None of the values below was calculated or measured; each is a machine-learned estimate of what the named method would yield. Some random noise has been added.

With surrogate DFT-HSE06, the E_b (neutral defects, isolated defects minus complex) for a silver–molybdenum defect pair (Ag_B–Mo_i) in h-BN is about 5.8 eV.
For a Ru–Al defect pair (Ruᵢ–Alᵢ) in zinc-blende boron monoarsenide, the binding energy (positive if they attract) (between neutral defects) at the surrogate DFT-HSE06 level of theory is 1.09 eV.
The surrogate DFT-HSE06 binding energy (positive if they attract) (between neutral defects) for Ge_In–Zn_i in ZB InP is about 0.1 eV.
When the v_O–Se_O center in ceria (CeO2) is treated with surrogate DFT-HSE06, the complex binding energy (positive if bound) for neutral pair from neutral constituents is 1.12 eV.
The surrogate DFT-HSE06 complex binding energy (neutral pair from neutral constituents, energy released on pairing) for a pair made of an interstitial boron atom and a gallium substitutional on zinc in cubic ZnS is 1.52 eV.
Evaluating the E_bind (> 0 is attractive) for neutral pair from neutral constituents for As_O–Bi_O in θ-Al₂O₃ (C2/m, no. 12) with surrogate DFT-HSE06 gives 0.64 eV.
What does surrogate DFT-HSE06 give for the pair binding energy (> 0 is attractive) for neutral pair from neutral constituents of O on P's site next to interstitial O in zinc-blende GaP (F-43m)? about 1.67 eV.
The surrogate DFT-HSE06 data give the pair binding energy (positive = bound) for neutral pair from neutral constituents for a complex of a substitutional Mo impurity at the Zn site and a vacant Te site (MoZn–VTe) in zinc-blende ZnTe as 0.53 eV.
The surrogate DFT-HSE06 functional places the association energy for neutral defects (energy cost of separating the pair) for interstitial Co next to interstitial Ni in 2H-MoS2 (P63/mmc) at 0.8 eV.
Property: E<sub>bind</sub> (positive if bound) for neutral defects; system: the complex formed by a Mn interstitial defect and a Ti interstitial defect in cubic SeZn; surrogate DFT-HSE06 value: 2.69 eV.
Question: For the Nb_{Ti}–Cu_{i} center in rutile TiO2 (P4_2/mnm, No. 136), what is the binding energy (positive if they attract) (between neutral defects) in surrogate DFT-HSE06? Answer: 0.35 eV.
For a complex of a fluorine interstitial defect and a titanium interstitial defect in m-HfO₂, the binding energy (neutral pair from neutral constituents, > 0 is attractive) expected from surrogate DFT-HSE06 is about 4.5 eV.
